# Values estimated by a neural network for known or invented materials

Pa-3 MgTe2(110) on Fm-3m LiI(100) by ML-r²SCAN+rVV10 (remark: this method failed a lab check) => work of separation 0.27 J/m²
P63/mmc MgMoN2(10-12) on P63/mmc Re(10-11) by ML-r²SCAN+rVV10 (remark: this method failed a lab check) => work of separation 4.00 J/m²
cubic SrCl2(110) covered by cubic InAs(100) by ML-r²SCAN+rVV10 (remark: this method failed a lab check) => work of separation 0.41 J/m²
cubic LaS(100) covered by cubic ZrMo2(111), fit 2 by ML-r²SCAN+rVV10 (remark: this method failed a lab check) => work of separation 2.35 J/m²
hexagonal AlN(11-20) covered by hexagonal MoSe2(0001) by ML-r²SCAN+rVV10 (remark: this method failed a lab check) => work of separation 0.42 J/m²
rhombohedral B6As(10-11) covered by chalcopyrite CuAlTe2(110) by ML-r²SCAN+rVV10 (remark: this method failed a lab check) => work of separation 1.69 J/m²
trigonal Sb2Te(0001) covered by monoclinic NbAs2(10-1) by ML-r²SCAN+rVV10 (remark: this method failed a lab check) => work of separation 0.47 J/m²
cubic ZrC(100) covered by fcc Pt(110), fit 2 by ML-r²SCAN+rVV10 (remark: this method failed a lab check) => work of separation 3.78 J/m²
pyrochlore Gd2Sn2O7(110) covered by orthorhombic P(010) by ML-r²SCAN+rVV10 (remark: this method failed a lab check) => work of separation 0.38 J/m²
B2 HoMg(110) covered by γ′-Cu3Al(001) by ML-r²SCAN+rVV10 (remark: this method failed a lab check) => work of separation 2.81 J/m²
cubic ZnS(111)A covered by hexagonal LiPd(10-11), fit 3 by ML-r²SCAN+rVV10 (remark: this method failed a lab check) => work of separation 1.50 J/m²
cubic BaZrO3(100) covered by cubic SrPd2(100) by ML-r²SCAN+rVV10 (remark: this method failed a lab check) => work of separation 1.67 J/m²
I-42d MgGeAs2(100) on I-4 ZnAl2Te4(100) by ML-r²SCAN+rVV10 (remark: this method failed a lab check) => work of separation 0.86 J/m²
trigonal SiO2(10-10) covered by hexagonal SrAg5(10-10) by ML-r²SCAN+rVV10 (remark: this method failed a lab check) => work of separation 2.34 J/m²
hexagonal WS2(0001) covered by cubic AcH2(110) by ML-r²SCAN+rVV10 (remark: this method failed a lab check) => work of separation 0.90 J/m²
tetragonal PbTiO3(100) covered by cubic RbAu(110) by ML-r²SCAN+rVV10 (remark: this method failed a lab check) => work of separation 0.86 J/m²